Approximate values from a learned model (not simulated directly):

| crystal | space group | case | theory | remark | result |
|---|---|---|---|---|---|
| TaMo2Se4S2 | #160 | - | ML-r²SCAN+rVV10 | - | lowest free-carrier plasma energy 0.32 eV |
| BaHo2S4 | #62 | T/K = 300 | ML-r²SCAN+rVV10 | - | median heat-carrier speed 2.18 km/s |
| BiAtBr2 | #12 | - | ML-r²SCAN+rVV10 shifted to the HSE06 gap | - | long-wavelength birefringence 0.267 |
| Zr60Ir22Ta18 glass | - | - | ML-DFT-r2SCAN | a learned potential made the glass | mean coordination 12.5 |
| TiIr2Si9 | #123 | - | ML-DFT-r2SCAN | - | Js 0.015 T |
| LaZn2Ni3 | P6/mmm | - | ML-DFT-r2SCAN | - | ε2 at 3 eV excluding the intraband (Drude) term 12.1 |
| Mg2ScPd4Sn3 | #115 | - | ML-DFT-r2SCAN | - | longitudinal sound velocity 4.22 km/s |
| KCoCrSe3 | #146 | - | ML-DFT-r2SCAN | - | inverse volume compressibility 36 GPa |
| Be6ZnHgTe4S4 | #5 | Te on the Hg site | ML-r²SCAN with HSE06 band edges | further charges may be stable | donor ionization energy (+1/0) 1.88 eV |
| Sr6LaYPt4 | Pmma | - | ML-DFT-r2SCAN | - | root-mean-square Fermi velocity 2.92 ×10⁵ m/s |
| CsCN7 | #19 | - | ML-DFT-r2SCAN | - | widest phononic band gap 609 cm^-1 |
| Sr2AuZn4Al3 | #1 | - | ML-DFT-r2SCAN | - | Poisson ratio 0.302 |
| Ti5Al2C3 (0001) [R-3m] contact on Ba3In2O6 (001) [I4/mmm] | - | - | ML-r²SCAN+rVV10 with HSE06 band edges | this method failed a lab check | hole Schottky barrier 2.48 eV |
| YFe4PAu2 | #123 | - | ML-DFT-r2SCAN | - | B/G ratio 3.22 |
| BaCu2Ag2 | #139 | - | ML-DFT-r2SCAN | probably metallic, and in good metals electrons carry most of the heat | minimum phonon thermal conductivity 0.459 W/(m·K) |
| Sc3Tl3Mo4W2O24 | #164 | - | ML-DFT-r2SCAN | - | highest polar longitudinal optical phonon frequency 995 cm^-1 |